According to ML-r2SCAN+U, KCrO2 [I-4] (remark: without LO-TO splitting) has a top zone-centre optical mode of 725 cm⁻¹.
At the ML-r2SCANh level, O9Rb2Ru4 [C2/m, no. 12] (remark: without LO-TO splitting) shows a top zone-centre optical mode of 738 cm⁻¹.
According to ML-r²SCAN, F2H4MgSr2 [Pc, no. 7] (remark: without LO-TO splitting) has a top zone-centre optical mode of 1184 cm⁻¹.
According to ML-r²SCAN, CN2OSr2 [Ibam, no. 72] (remark: without LO-TO splitting) has a top zone-centre optical mode of 2120 cm⁻¹.
According to ML-r2SCAN+rVV10, Ca2IP7 [P21/m, no. 11] (remark: without LO-TO splitting) has a top zone-centre optical mode of 484 cm⁻¹.
At the ML-r2SCAN+U level, BaGe2O7Ru [Pmna, no. 53] (remark: without LO-TO splitting) shows a top zone-centre optical mode of 879 cm⁻¹.
According to ML-r²SCAN, Zr4Te5Se6O24 [P312] (remark: without LO-TO splitting) has a top zone-centre optical mode of 884 cm⁻¹.
At the ML-r²SCAN level, NiB8 [R-3m] (remark: without LO-TO splitting) shows a top zone-centre optical mode of 1089 cm⁻¹.
At the ML-HSE06 level, Hf13O48Sr6Ti8 [Ia-3, no. 206] (remark: without LO-TO splitting) shows a top zone-centre optical mode of 843 cm⁻¹.
At the ML-r2SCAN+rVV10 level, Br5Cs3Zn [I4/mcm, no. 140] (remark: without LO-TO splitting) shows a top zone-centre optical mode of 223 cm⁻¹.
At the ML-r²SCAN level, Na2PbO2 [P1] (remark: without LO-TO splitting) shows a top zone-centre optical mode of 523 cm⁻¹.
According to ML-r2SCAN+U, Mg14MnO16Ti [Pmmm, no. 47] (remark: without LO-TO splitting) has a top zone-centre optical mode of 641 cm⁻¹.
According to ML-PBE0, TmScO3 [P-62c] (remark: without LO-TO splitting) has a top zone-centre optical mode of 699 cm⁻¹.
At the ML-r²SCAN level, CaLa3Mg4Mn3FeGe8 [I-4m2] (remark: without LO-TO splitting) shows a top zone-centre optical mode of 311 cm⁻¹.
According to ML-r²SCAN, Ca2CuF6 [P-1, no. 2] (remark: without LO-TO splitting) has a top zone-centre optical mode of 503 cm⁻¹.
According to ML-r2SCAN+rVV10, GeHfSi [P4/nmm, no. 129] (remark: without LO-TO splitting) has a top zone-centre optical mode of 334 cm⁻¹.
According to ML-r2SCAN+U, melilite-type Ba2CoGe2O7 (remark: without LO-TO splitting) has a top zone-centre optical mode of 830 cm⁻¹.
According to ML-r²SCAN, Ga4O12ScY3 [Ia-3, no. 206] (remark: without LO-TO splitting) has a top zone-centre optical mode of 702 cm⁻¹.
At the ML-r²SCAN level, As2Ga2Sr [Pmmm, no. 47] (remark: without LO-TO splitting) shows a top zone-centre optical mode of 258 cm⁻¹.
According to ML-r²SCAN, Na3CrN3 [Cmc21] (remark: without LO-TO splitting) has a top zone-centre optical mode of 952 cm⁻¹.
At the ML-r2SCAN+rVV10 level, Br3GeI3Li2Sn [R3, no. 146] (remark: without LO-TO splitting) shows a top zone-centre optical mode of 279 cm⁻¹.
At the ML-r²SCAN level, AlMoV [C2/m, no. 12] (remark: without LO-TO splitting) shows a top zone-centre optical mode of 379 cm⁻¹.
At the ML-r2SCAN+rVV10 level, CoO16S2Sb6 [P-1, no. 2] (remark: without LO-TO splitting) shows a top zone-centre optical mode of 1152 cm⁻¹.
At the ML-HSE06 level, PoSeO4 [C2] (remark: without LO-TO splitting) shows a top zone-centre optical mode of 816 cm⁻¹.